Machine-learning estimates, not calculations

SnO2(110) with a SrHg(110) overlayer; ML-predicted r2SCAN+rVV10 (remark: this method failed a lab check: work of separation); ideal work of separation (W_sep): 2.1 J/m^2
Fm-3m Pt(111) on I4/mmm RbAgO(101); ML-predicted r2SCAN+rVV10 (remark: this method failed a lab check: work of separation); ideal work of separation (W_sep): 1.1 J/m^2
Na2PtO2(011) with an YGe3(001) overlayer; ML-predicted r2SCAN+rVV10 (remark: this method failed a lab check: work of separation); ideal work of separation (W_sep): 0.8 J/m^2
YNbO4(010) with a MgS(100) overlayer; ML-predicted r2SCAN+rVV10; ideal work of separation (W_sep): 1.2 J/m^2
PtS(100) with a PtAl(111) overlayer; ML-predicted r2SCAN+rVV10 (remark: this method failed a lab check: work of separation); ideal work of separation (W_sep): 2.4 J/m^2
Ag3Sn(021) with a Ti(10-10) overlayer; ML-predicted r2SCAN+rVV10; ideal work of separation (W_sep): 3.3 J/m^2
InAs(110) with a Na3OCl(110) overlayer; ML-predicted r2SCAN+rVV10; ideal work of separation (W_sep): 1.1 J/m^2
Cu2ZnSnSe4(001) with a TaNi2(001) overlayer; ML-predicted r2SCAN+rVV10 (remark: this method failed a lab check: work of separation); ideal work of separation (W_sep): 2.7 J/m^2
SrO(100) with a Hf2Te(100) overlayer; ML-predicted r2SCAN+rVV10 (remark: this method failed a lab check: work of separation); ideal work of separation (W_sep): 1 J/m^2
CdCN2(11-20) with a ScSe(100) overlayer; ML-predicted r2SCAN+rVV10 (remark: this method failed a lab check: work of separation); ideal work of separation (W_sep): 1 J/m^2
P4/nmm HfSiS(001) on P63/mmc Mg(0001); ML-predicted r2SCAN+rVV10; ideal work of separation (W_sep): 0.6 J/m^2
LaCuO3(10-14) with a PrH2(110) overlayer; ML-predicted r2SCAN+rVV10; ideal work of separation (W_sep): 4.5 J/m^2